IrNi3V12 (space group Cmcm) by ML-r2SCAN -> C44 83.5 GPa
AgBiIn (space group P42/mmc) by ML-r2SCAN -> C44 10.2 GPa
MnBa2Te2F2 (space group P-4m2) by ML-r2SCAN and HSE06 -> C44 26.0 GPa
Y2CoGe2 (space group C2/m) by ML-r2SCAN -> C44 69.9 GPa
YAlSi (space group Pnma) by ML-r2SCAN -> C44 71.9 GPa
Ca2YAs2 (space group I4/mmm) by ML-r2SCAN -> C44 22.8 GPa
Pt3La (space group P6_3/mmc) by ML-r2SCAN -> C44 38.6 GPa
Ti5Fe6 (space group Ibam) by ML-r2SCAN -> C44 65.2 GPa